Surrogate-model predictions (not simulated directly).

- Mg6Rh2Cu in P-3m1: ML-DFT-r2SCAN bulk modulus 78 GPa
- double-layer GaBr3: ML-r2SCAN+rVV10 (remark: this method failed a lab check) work of separation 0.170 J/m²
- cubic Co2MnSi(110)/hexagonal Li3As(0001) interface: ML-r2SCAN+rVV10 (remark: this method failed a lab check) work of separation 1.15 J/m²
- ZnTe/InP on InP(001): ML-HSE06 + spin-orbit coupling (remark: this method failed a lab check) hole barrier from the first layer into the second 0.55 eV
- GaAlSiO4 in R3c, vacancy-mediated silicon self-diffusion, ion charge: 3, path: the easiest: ML-r2SCAN on a learned potential's paths migration barrier 2.21 eV
- Sc15Tl2In4B24 in Fmm2: ML-r2SCAN+rVV10 bulk modulus 126 GPa
- Ca2Cu2Mg15 in R-3m, (Cu_Mg + Mg_Cu) defect complex, charge: 0: ML-DFT-r2SCAN energy to exchange two nearby atoms 0.01 eV
- hexagonal ScB2(0001)/orthorhombic PdS2(001) interface: ML-r2SCAN+rVV10 (remark: this method failed a lab check) work of separation 3.16 J/m²
- 1L WSSe (S side down) supported on RuAl(110): ML-r2SCAN+rVV10 unrelaxed work of separation 1.39 J/m²
- 1L α-In2Se3 (octahedral In down) supported on Bi(0001): ML-r2SCAN+rVV10 unrelaxed work of separation 0.35 J/m²
- SrGaNbO5 in C2/c: ML-DFT-r2SCAN electronic permittivity 4.17
- Ba2ZnO3 in C2/c, oxygen vacancy, in the growth that favours it most: ML-r2SCAN with HSE06 band edges (remark: further charges may be stable) formation energy with Fermi level in mid gap 0.95 eV